Throughout this document, values are a machine-learned model's estimates of what the named functional would produce, not calculations or measurements. Some random noise has been added.

Q: What is the ML-predicted HSE06 binding energy (cost of moving the two defects far apart, all species neutral) for a single Sc atom replacing Ge as a nearest neighbour of substitutional Cr on the Ge site in SiGe, ordered as zinc blende (the real alloy is random)? A: 1.0 eV.
When the nearest-neighbour configuration of substitutional Te and one C atom in place of a host Si atom in silicon (remark: all defects neutral) is treated with ML-predicted HSE06, the defect-defect binding energy is about 1.0 eV.
Property: association energy (energy released on pairing, with all species neutral); system: In on a host lattice site paired with substitutional Ti at nearest-neighbour distance in germanium; ML-predicted HSE06 value: 0.0 eV.
Density functional theory with ML-predicted HSE06 puts the binding energy of the added interstitial for the Ge2V cluster in silicon after capturing interstitial Au (remark: all defects neutral) at 5.6 eV.
What does ML-predicted HSE06 give for the binding energy (energy released when two neutral defects form a neutral pair) of C occupying one Si site next to Ta at an interstitial site in SiGe? about 0.77 eV.
In the case of Bi on the Ge sublattice immediately neighbouring interstitial Na in SiGe, ordered as zinc blende (the real alloy is random) (remark: all defects neutral), the binding energy from ML-predicted HSE06 is 0.1 eV.
